Machine-learning estimates, not calculations

ZrO2 (P42/nmc), W in interstitial configuration carrying total charge +2, tetragonal / ML-predicted r2SCAN / kinetic barrier to long-range diffusion: 2.23 eV
wurtzite GaN, complex of substitutional Br on the N sublattice and a La atom occupying a Ga site / ML-estimated HSE06 / pair binding energy (Br_N(0) + La_Ga(0) → Br_N–La_Ga(0)): 0.24 eV
h-BN (P63/mmc), P substituting for N next to a single F atom replacing N / estimated HSE06 / pair binding energy (F_N(+2) + P_N(0) → F_N–P_N(+2)): 0.55 eV
zincite (ZnO), 1NN complex of a single Sb atom replacing Zn with one La atom in place of a host Zn atom / ML-predicted HSE06 / binding energy (positive if they attract) (La_Zn(+1) + Sb_Zn(+2) → La_Zn–Sb_Zn(+3)): -0.85 eV
quartz (SiO2) (P3221), nearest-neighbour pair of one Fe atom in an interstitial position and an empty Si lattice site / ML-HSE06 / energy gain upon v_Si(-1) + Fe_i(+1) → v_Si–Fe_i(0): 5.6 eV
diamond, complex of In at a C site and a F_i interstitial / surrogate HSE06 (remark: shallow levels aren't counted) / transition level for -1/-2 relative to the VBM: 3.45 eV
TiO2 (I41/amd), Ba_Ti–V_Ti complex [-6], anatase / surrogate HSE06 / diffusion barrier: 2.36 eV
GeO2 (P42/mnm), P atom at an interstitial site [+1], rutile / surrogate r2SCAN / kinetic barrier to long-range diffusion: 1.49 eV
4H-SiC (P63mc), substitutional N on the Si sublattice beside Al on the Si site / surrogate HSE06 / binding energy with the Fermi level at the valence band's top: 0.55 eV
monoclinic HfO2, Na atom at an interstitial site beside a Hf vacancy / ML-HSE06 / binding energy (attraction positive) for v_Hf(-4) + Na_i(+1) → v_Hf–Na_i(-3): 3.46 eV
sphalerite-type CdTe, N_Te-S_Te pair / surrogate HSE06 / fixed-charge binding energy (q = -1): -0.01 eV
wurtzite AlN (P63mc), substitutional C on the N sublattice next to substitutional Sn on the Al sublattice / surrogate HSE06 / binding energy for C_N(-1) + Sn_Al(+1) → C_N–Sn_Al(0): 1.4 eV
2H-WSe2, In on W's site next to Sn on W's site / ML-HSE06 (remark: shallow levels aren't counted) / E(-2/-3) − E_VBM: 1.03 eV
MgO (Fm-3m), Ga atom occupying a Mg site paired with substitutional P on the Mg sublattice / estimated HSE06 / binding energy (positive if they attract) (between neutral defects): 1.68 eV
HfZrO4 (Pc), Ba_Zr-Y_Hf pair, an ordered alloy / ML-HSE06 (remark: shallow levels aren't counted) / E(+1/0) − E_VBM: 0.68 eV
YOF, Hf in interstitial configuration in charge state +2, rhombohedral / estimated r2SCAN / long-range migration barrier: 2.02 eV